Estimates, from a fitted model

# ML-estimated band gap [eV]; ML-estimated bulk modulus [gigapascals]
La₂CdS₂.₆Se₁.₄ | 2.5 61
NaAs₂.₉₅F₀.₀₅PbS₆ | 2.0 24.5
KNaSi₀.₅Ge₁.₅O₅ | 5.1 51
Ag₃Ca₃Ga₂Sb₅ | 0.48 52
IO₂.₇₈F₀.₂₂ | 3.2 29.7
Dy0.9Tb0.1IO | 4.2 41.5
C₆Fe₃N₁₀S₆Sn₃ | 2.7 24.4
TeS2 | 1.8 16.3
F₁₅La₃Rb₂Zr | 8.4 49.2
Y₁.₇₈Sc₀.₀₂Bi₀.₂₄S₂.₉₆ | 1.9 75
Ga₁.₂₄P₀.₇₆Se₀.₁₅ | 1.8 72
MnMo₂O₉Sr₃ | 1.3 135
As₂Sr₂Zn | 1.3 48.4
AsH₄InO₆ | 4.6 44.8
CoI₆K₂ | 1.6 13.9
BaLa4Se7 | 1.9 63